Estimates for ideal, clean interfaces

Q: What does ML-predicted r2SCAN+rVV10 give for CsCl-type TiRe(100) with an orthorhombic Nb2B3(111) overlayer?
A: The interfacial work of separation is 5 J/m².

Q: What does ML-predicted r2SCAN+rVV10 give for hexagonal PbI2(0001) with a cubic BaF2(111) overlayer?
A: The interfacial work of separation is 0.2 J/m².

Q: What does ML-predicted r2SCAN+rVV10 give for cubic CsPbF3(110) with a hexagonal AlB2(10-11) overlayer (remark: this method failed a lab check: work of separation)?
A: The interfacial work of separation is 0.8 J/m².

Q: What does ML-predicted r2SCAN+rVV10 give for orthorhombic LaRh(001) with a fluorite-type PtIn2(111) overlayer?
A: The interfacial work of separation is 1.9 J/m².

Task: estimate the ML-predicted r2SCAN+rVV10 result for the Rh(111)/MoC(10−11) interface (remark: this method has passed no lab check, and failed one on pairs that react).
Answer: interfacial work of separation 4.6 J/m²

Q: What does ML-predicted r2SCAN+rVV10 give for P4/mmm TiAl(001) on Pm-3m BaMoO3(110)?
A: The interfacial work of separation is 3.4 J/m².

Task: estimate the ML-predicted r2SCAN+rVV10 result for P63/mmc NbSe2(0001) on Pnma Ni2Si(001).
Answer: interfacial work of separation 1.4 J/m²

Q: What does ML-predicted r2SCAN+rVV10 give for cubic SnTe(100) with a cubic SrTiO3(100) overlayer?
A: The interfacial work of separation is 0.6 J/m².